About these data: all values are estimated by a machine-learned model of the named method and are neither calculated nor measured. Some random noise has been added.

The ML-estimated HSE06 neutral binding energy (referenced to the two isolated neutral defects, positive if pairing is favoured) for the 1NN complex of the vanadium-on-W substitution with an extra W atom on the monolayer in monolayer WSe2 is 0.9 eV.
Here the segregation energy for an extra N atom between lattice sites at the YIr/Si(001) interface (remark: an idealized interface) is given by ML-estimated r2SCAN as about -2.9 eV.
As for germanium with one vanadium atom in place of a host Ge atom sitting right next to an interstitial Pt atom, the neutral-state binding energy with ML-estimated HSE06 comes out at 1.05 eV.
Our ML-estimated HSE06 estimate of the defect-defect binding energy for the Br-on-Ge substitution immediately neighbouring Al at a site normally held by Si in SiGe, ordered as zinc blende (the real alloy is random) (remark: all defects neutral) is 1.7 eV.
Modelling W occupying one Si site in the first coordination shell of an interstitial Mn atom in Si (Fd-3m) with ML-estimated HSE06, one finds that the binding energy (neutral pair relative to its separate neutral parts, positive if bound) is about 1.8 eV.
Note that the ML-estimated r2SCAN interfacial dopant segregation energy for the Re2P/Si(001) interface with a single F interstitial (remark: an idealized interface) is -2.09 eV.
The segregation energy (best interface site versus semiconductor bulk, negative values favour pile-up) for a substitutional Be atom at the plane of contact between PdSi and Ge(111) (remark: an idealized interface), according to ML-estimated r2SCAN, is -0.68 eV.
The ML-estimated r2SCAN functional places the interfacial dopant segregation energy for Gd5Si3 (relaxed from COD 1533596) on Si(111) with interstitial Mn at the interface (remark: an idealized interface) at -1.8 eV.
Result for a defect pair in SnO2 with the Zr interstitial next to Sr occupying one Sn site (remark: all defects neutral), ML-estimated HSE06 level, binding energy: about 5.5 eV.
[ML-estimated HSE06] The association energy (energy released on pairing, with all species neutral) for Sr on the B sublattice next to Sb substituting for N in bulk hexagonal BN is 3.5 eV.
System: an extra N atom between lattice sites trapped by a monovacancy with three Se substituted in its first shell in germanium (remark: all defects neutral); functional: ML-estimated HSE06; interstitial trapping energy: about 1.17 eV.
The ML-estimated HSE06 functional places the binding energy (cost of moving the two defects far apart, all species neutral) for the first-neighbour pair formed by one Nb atom in place of a host Si atom and one H atom in an interstitial position in β-Si3N4 at 1.28 eV.
The ML-estimated r2SCAN number for the interfacial dopant segregation energy of a single Si atom replacing Ge placed at the Rh-on-Ge(001) interface (remark: an idealized interface) is -0.68 eV.
Q: What is the ML-estimated HSE06 total association energy (energy released when the vacancy and all dopants come together, all species neutral) for the vacancy-centred MgGa2V cluster in Si (Fd-3m)? A: 4.91 eV.
Note on a single Zn interstitial at the boundary between Si(001) and a film of TaS2 (remark: an idealized interface): interface segregation energy (lowest-energy interface site minus semiconductor bulk site) with ML-estimated r2SCAN is about -3.3 eV.
Result for an interstitial Pt atom adjacent to the Br-on-N substitution in Si3N4, ML-estimated HSE06 level, complex binding energy (sum of the two neutral formation energies minus that of the neutral pair): about 0.7 eV.
